Approximate values: calculated results with some random noise added.

For the (Be_{B}–Mg_{B}) defect complex in hexagonal boron nitride (remark: Be_B–Mg_B(0) has rearranged away from the named sites; Be_B–Mg_B(-1) has rearranged away from the named sites), the transition level ε(−/0) measured down from the CBM expected from approximate HSE is about 4.06 eV.
Turning to N_{O} in HZO (Pc, long-range-ordered alloy), the approximate HSE transition level ε(+/2+) measured down from the CBM amounts to about 3.97 eV.
Method: approximate HSE; property: transition level ε(4−/3−) measured down from the CBM; structure: the (Zn_{Ga}–v_{In}) defect complex in IGZO (P2/m, long-range-ordered alloy) (remark: Zn_Ga–v_In(-4) can rearrange into a lower defect; Zn_Ga–v_In(-4) may not be converged; Zn_Ga–v_In can rearrange into a lower defect); value: about 0.9 eV.
Approximate HSE | the (Re_{W}–v_{S}) defect complex in 2H-tungsten disulfide | transition level ε(0/+) measured down from the CBM | 1.8 eV
For a system consisting of the (Hf_{Al}–v_{Al}) defect complex in w-aluminum nitride, the approximate HSE transition level ε(−/0) measured down from the CBM is about 3.05 eV.
The short answer is that the approximate HSE transition level ε(+/2+) measured down from the CBM for the (Ta_{Zr}–O_{i}) defect complex in baddeleyite (zirconia) (remark: Ta_Zr–O_i(+1) is lower with its parts further apart) is about 4.42 eV.
For the transition level ε(−/0) measured down from the CBM of the (Al_{Si}–Al_{Si}) defect complex in sinoite (disilicon dinitride oxide), approximate HSE yields 5.7 eV.
Note that the approximate HSE transition level ε(2+/3+) measured down from the CBM for N on O's site next to Sr on La's site in rhombohedral LaAlO3 (R-3c) is about 4.52 eV.
Note that the approximate HSE transition level ε(+/2+) measured down from the CBM for the (Cl_{S}–Re_{Mo}) defect complex in 2H-molybdenum disulfide is 0.97 eV.
Using approximate PBE0, we find that the transition level ε(0/2+) measured down from the CBM for the (Sn_{Zn}–Sn_{Zn}) defect complex in wurtzite zinc oxide (P63mc) (remark: at or just beyond a band edge in HSE06) is 0.3 eV.
Q: What is the approximate HSE transition level ε(0/+) measured down from the CBM for the (P_{Si}–v_{Si}) defect complex in low quartz (silica) (remark: P_Si–v_Si(+1) may not be converged)? A: about 4.96 eV.
In the approximate HSE description of the (N_{O}–N_{O}) defect complex in IGZO (P2/m, long-range-ordered alloy), the transition level ε(2−/−) measured down from the CBM is 0.61 eV.
Entry for S_{N} in c-boron nitride (remark: at or just beyond a band edge in HSE06): approximate HSE transition level ε(−/+) measured down from the CBM = -0.55 eV.
Note on Li on Ga's site next to interstitial Li in beta-Ga2O3 (C2/m): transition level ε(0/+) measured down from the CBM with approximate HSE is 2.7 eV.
The approximate HSE functional places the transition level ε(−/+) measured down from the CBM for the (As_{Si}–Zr_{Si}) defect complex in low quartz (silica) (remark: the host may rearrange around As_Si–Zr_Si(-1)) at about 3.85 eV.
The approximate HSE transition level ε(0/2+) measured down from the CBM for Ge on Si's site next to a vacancy of O in alpha-quartz SiO2 (P3221) (remark: Ge_Si–v_O(+2) may not be converged) is 5.54 eV.
Our approximate HSE estimate of the transition level ε(2−/−) measured down from the CBM for the (Be_{Al}–C_{N}) defect complex in w-aluminum nitride is 2.5 eV.
The approximate HSE data give the transition level ε(5−/3−) measured down from the CBM for the (v_{Hf}–H_{i}) defect complex in monoclinic hafnium oxide (remark: the host may rearrange around v_Hf–H_i(-5); v_Hf–H_i(-5) may not be converged) as about 0.5 eV.
